Machine-learning estimates, not calculations

TiAl(101)–Ni2Si(100) interface by ML-r²SCAN+rVV10 (remark: this method has passed no lab check, and failed one on pairs that react) => interfacial cleavage energy 3.7 J m⁻²
TiW(110) [Fd-3m] [bcc (110)]/ZrN(100) [Fm-3m] by ML-r²SCAN+rVV10 => work of separation (WoS) 2.7 J m⁻²
LaB6(111) [Pm-3m]/B13C2(01-12) [R-3m] by ML-r²SCAN+rVV10 => work of separation (WoS) 2.9 J m⁻²
SrSn(111) [Cmcm]/VIr3(110) [Pm-3m] by ML-r²SCAN+rVV10 => work of separation (WoS) 3.2 J m⁻²